# Properties predicted by machine learning

ML-r2SCAN with HSE06's shift run on amorphous Si0.94Ca0.06OxNy (N/(N+O) = 0.66) (remark: a learned potential made the glass; this method failed a lab check) finished: refractive index at 633 nm = 1.87
ML-r2SCAN with HSE06 band edges run on Ga2AsSb(110) covered by Pd3Sn (remark: this method failed a lab check) finished: hole barrier = 0.2 eV